# Values estimated by a neural network (not first-principles results)

| Crystal | Space group | Case | Functional | Remark | Result |
|---|---|---|---|---|---|
| BaAlIn2 | Cmcm | v_Al^0 center, Al-rich growth conditions | ML-r²SCAN | - | formation energy 0.7 eV |
| GaAl14Si | Amm2 | Al vacancy hopping, path: the easiest | ML-r²SCAN on a learned potential's paths | - | migration barrier 0.6 eV |
| CrMn2SnC | P4/mmm | - | ML-r²SCAN | - | plasma frequency 2.6 eV |
| K2PuF7 | C2/c | - | ML-r²SCAN | - | electron effective mass 28 m_e |
| In2Cu2O5 | Pbam | v_O^0 center, O-rich growth conditions | ML-r²SCAN | - | formation energy 2.9 eV |
| Ba3Al2F12 | Pnnm | S_F center | ML-HSE | further charges may be stable | transition level above valence band (+1/0) 3.7 eV |
| (01-18)-oriented Au3ZnGa3 surface | R3m | - | ML-r²SCAN | - | work function 4.5 eV |
| amorphous cobalt-chromium-boron-phosphorus (74 at.% Co, 7 at.% Cr, 9 at.% B and 10 at.% P) | - | - | ML-r²SCAN | a learned potential made the glass; the modulus is about 15% above a fully relaxed glass's | Young's modulus 162 GPa |
| Ra2YWI6 | Fm-3m | - | ML-r²SCAN | - | hole mass 2.1 m_e |
| (100)-oriented Y2GeSe4 surface | Fd-3m | - | ML-RPBE | - | adsorption energy of H by RPBE 0.7 eV |
| amorphous La-Hf-Al-O (cation ratio La:Hf:Al = 39:34:27) | - | - | ML-r²SCAN+rVV10 | a learned potential made the glass | formation energy -3.6 eV/atom |
| amorphous Si-Mg-Ca-O (cation ratio Si:Mg:Ca = 51:32:17) | - | - | ML-r²SCAN | a learned potential made the glass | static dielectric constant 7.4 |
| Mg14CrVO16 | P4/mmm | - | ML-r²SCAN+U, with HSE06's ε∞ | - | static dielectric constant 10 |
| Cu11O5 | P-1 | - | ML-r²SCAN | - | formation energy -0.4 eV/atom |
| cubic AlP (110)/hexagonal InGaO3 (10-12), fit 3 | - | - | ML-r²SCAN+rVV10 with HSE06 band edges | - | valence offset (film less substrate) 2.5 eV |
| MgIn₂SnAs₄ | I4̄2m, No. 121 | Pr atom occupying an In lattice site, in the growth that favours it most | ML-r²SCAN+rVV10 with HSE06 band edges | further charges may be stable | formation energy with Fermi level in mid gap 2.0 eV |
| amorphous SiO2/HfO2 with an oxide layer of 50% Ac and 50% Sn | - | - | ML-r²SCAN | a learned potential made the glass; this method failed a lab check; the HfO2 is largely crystalline | threshold shift -0.40 V |
| orthorhombic ZnSb (010)/orthorhombic Ca2Sn (001) stack, fit 2 | - | - | ML-r²SCAN+rVV10 | this method failed a lab check | work of separation 1.2 J/m² |
| 2L-RhTeCl | - | - | ML-r²SCAN+rVV10 | this method failed a lab check | work of separation 0.29 J/m² |
| Ni (111) coating on LaPO4 (001) | - | - | ML-r²SCAN+rVV10 | this method failed a lab check | work of separation 0.9 J/m² |
| (211)-oriented SrMg4Ge2 surface | P42/mnm | - | ML-r²SCAN | - | work function 3.6 eV |
| amorphous Ge66Ti22P12 oxide | - | - | ML-r²SCAN+rVV10 | a learned potential made the glass | Young's modulus 52 GPa |
| In0.75Ga0.25As0.8125Sb0.1875/InP0.375As0.625, pseudomorphic on GaSb(001) | - | - | ML-HSE06 + spin-orbit coupling | this method failed a lab check | electron barrier from the first layer into the second 0.1 eV |
| GaAl4P5 | Cmc21 | Cr on Al's site | an ML model of the study of a defect (r²SCAN, against HSE06's band edges) | further charges may be stable | defect's formation energy in mid-gap, under the growth that favours it 1.6 eV |